Neural-network predictions (not first-principles results)

[ML-TASK] monoclinic K2SiS3 (P2_1/c): estimated bandgap energy = 4.7 eV
[ML-DFT-r2SCAN] triclinic Mn6TiCa19N22 (P1): static dielectric constant = 18
[ML-DFT-r2SCAN] monoclinic WTeO6 (P2_1/c), neutral O-site vacancy, oxygen-rich environment: defect formation enthalpy ΔHf = 1.9 eV
[ML-r2SCAN with HSE06 band edges] LaC2 on CdS(000-1) (remark: this method failed a lab check): electron injection barrier = 0.0 eV
[ML-DFT-r2SCAN] monoclinic NdBN2 (C2/c): clamped-ion dielectric permittivity ε(∞) = 6.2
[ML-r2SCAN+rVV10] Na (111) on a CoCr2O4 (100) substrate (remark: this method failed a lab check): work per unit area to separate the interface into two free surfaces = 1.8 J/m2
[ML-DFT-HSE06] monoclinic Pd5Sr6O15 (C2), H in an interstitial position (remark: further charges may be stable): E(0/−1) - E_VBM = 2.0 eV
[ML-r2SCAN with HSE06 band edges] PdPb2 on GaN(0001) (remark: this method failed a lab check): electron injection barrier = 0.7 eV
[ML-DFT-r2SCAN] orthorhombic TiGe3O8 (Immm), (011) facet, from the bulk band edges: ionization potential (IP) = 8.2 eV
[ML-DFT-r2SCAN] cubic RhHfBaKO6 (F-43m), (100) facet: electron work function = 3.8 eV
[ML-DFT-HSE06] amorphous Si11Ge9Se66S14 (remark: a learned potential made the glass): estimated electronic gap not counting tail states = 2.5 eV
[ML-DFT-r2SCAN] rhombohedral Ti2FeSc (R-3m), (10-11) facet: electron work function = 3.2 eV